A fitted model's guesses (not simulated directly)

| compound | theory | remark | result |
|---|---|---|---|
| bilayer of CrIn2Se4 | ML-r2SCAN+rVV10 | this method failed a lab check | interlayer separation energy 0.285 J/m^2 |
| a-ZrCuYB (atomic ratio Zr:Cu:Y:B = 57:20:15:8) | ML-r2SCAN | a learned potential made the glass; the modulus is about 15% above a fully relaxed glass's | tensile modulus 63 GPa |